In place of calculations or measurements, all entries below give a machine-learned model's estimate of what the named method would yield. Some random noise has been added.

With ML-HSE06, the binding energy (cost of moving the two defects far apart, all species neutral) for vanadium substituting for Al adjacent to an interstitial Au atom in AlN is about 3.0 eV.
Checked the ML-HSE06 binding energy (energy released when two neutral defects form a neutral pair) for Fe at an interstitial site adjacent to P substituting for S in bulk 2H-MoS2 and got about 1.69 eV.
For a pair of adjacent defects in zinc-blende GaP comprising the H-on-P substitution and one Br atom in place of a host P atom, ML-HSE06 gives the neutral-pair binding energy (positive when the pair is more stable than its separate neutral parts) as 2.2 eV.
Note that the ML-HSE06 pair dissociation energy (energy needed to split the neutral pair into isolated neutral defects) for the Te_F substitutional defect with an interstitial S atom as its nearest neighbour in CaF2 (Fm-3m) is about 2.4 eV.
The ML-HSE06 prediction for the pair binding energy of substitutional Zn on the Si site and an extra Hf atom between lattice sites in adjacent positions in the 4H-SiC lattice (remark: all defects neutral) is about 5.4 eV.
In the case of a complex of a single Be atom replacing Hf and Cd substituting for Hf at nearest-neighbour separation in polar orthorhombic HfO2, the complex binding energy (sum of the two neutral formation energies minus that of the neutral pair) from ML-HSE06 is -0.4 eV.
The predicted neutral binding energy (referenced to the two isolated neutral defects, positive if pairing is favoured) for the nearest-neighbour pair of the Ru_i defect and the Pd_i defect in rutile GeO2, using ML-HSE06, is 0.37 eV.
Note that the ML-HSE06 defect-pair binding energy for one H atom in place of a host Te atom immediately neighbouring substitutional B on the Zn site in ZnTe (remark: all defects neutral) is 1.45 eV.
Using ML-HSE06, we find that the binding energy (drop in energy from two distant neutral defects to one neutral pair) for the Sc adatom and a single Ge atom replacing Mo side by side in monolayer MoS2 is 3.2 eV.
Within ML-HSE06, the pair stabilization energy (energy saved by combining two neutral defects into a neutral complex) for a complex of a single Cr atom replacing Zn and interstitial Ti at nearest-neighbour separation in wurtzite ZnO comes to about 0.8 eV.
The ML-HSE06 data give the binding energy (cost of moving the two defects far apart, all species neutral) for the Au_Zn substitutional defect and W on the Zn sublattice side by side in zinc-blende ZnS as 3.8 eV.
According to ML-HSE06, the neutral-pair binding energy (positive when the pair is more stable than its separate neutral parts) for the 1NN complex of interstitial Sc with the vanadium interstitial in zinc-blende GaAs equals 1.2 eV.
